Crystal, Symmetry, Theory, Remark, Estimated band gap [eV]
Ge5Te6Cl8, P-3, ML-HSE06, -, 1.57
FrNbPb2AuI7F6, C2/c, ML-HSE06, -, 1.53
BiZr8Te15, Cm, ML-HSE06, -, 0.00
Ni2ScNpCs2F13, P-1, ML-HSE06, -, 3.93
LuGa(BO3)2, R-3, ML-evGW0, -, 8.31
sodium yttrium aluminum telluride (Na3YAl2Te6), C2/m, ML-HSE06, -, 1.65
calcium iridium vanadium oxide (Ca12IrV7O32), P1, ML-HSE06, -, 2.20
CdCu2GeTe2S2, I-43m, ML-GW (G₀W₀@r2SCAN), -, 0.69
Ba3Se2O9, P63/mmc, ML-G0W0 with spin-orbit coupling, -, 5.00
monoclinic thulium carbodiimide, -, ML-DD-RSH-CAM with spin-orbit coupling, 4f levels left out, 4.44
RbPaVO5, C2/c, ML-HSE06, -, 2.07
Cd2Mg8SeS9, P3m1, ML-HSE06, -, 2.62
InSc9Te8Se3, P-3m1, ML-HSE06, -, 0.00
Ba2TeSe, R-3m, ML-HSE06, -, 2.39
intermetallic NbRhSn, Amm2, ML-HSE06, -, 0.00
rubidium potassium gold sulfide (RbKAu2S2), Amm2, ML-HSEsol, -, 2.87
potassium beryllium tin sulfide (K2BeSnS4), I-4, ML-HSE06, -, 3.56
MoTa2K2TeO12, C2, ML-HSE06, -, 4.07
GeSiSr4, C2/c, ML-HSE06, -, 0.06
RbK3Li12Si4O16, I4/m, ML-HSE06, -, 6.67
La2ONBr, I-4m2, ML-HSE06, -, 2.52
H6C6SeNO, P-42c, ML-HSE06, -, 3.21
scandium nickel tin hydride (ScNiSnH), Pnma, ML-HSE06, -, 0.00
PtZn2Ag2Li2SiO8, P21, ML-HSE06, -, 2.54